Estimates for ideal, clean interfaces

At the ML-r2SCAN+rVV10 level, Cmcm LaRh(010)/Pnma LaScO3(001) (remark: this method failed a lab check: work of separation) shows an ideal work of separation of 1.08 J m⁻².

According to ML-r2SCAN+rVV10, Pm-3m VRh3(100)/P6/mmm YB2(11-20) has an ideal work of separation of 4.15 J m⁻².